Machine-learning estimates:

With ML-DFT (r2SCAN), we obtain for CePbSr2O6 in R-3 a density of states effective mass for electrons of 13.3 m_e.
Calculations on Mo2NiLi2O8 in P-1 with ML-r²SCAN+U yield a density of states effective mass for electrons of 8.3 m_e.